Surrogate-model predictions

Calculations on Ag migration by the interstitial mechanism in GeO2 [P3121] (α-quartz, charge +2) with surrogate HSE06 yield a migration barrier of 0.25 eV.
Calculations on O-vacancy-assisted migration of O-site S in Al5 O12 Y3 [#230] (garnet, +2 charge state) with estimated HSE06 yield a migration barrier of 1.76 eV.